Machine-learning estimates, not calculations

{"compound": "Au(001) coating on Ta2C(01−12)", "method": "surrogate r2SCAN+rVV10", "remark": "this method has passed no lab check, and failed one on pairs that react", "work of separation [J m-2]": 3.51}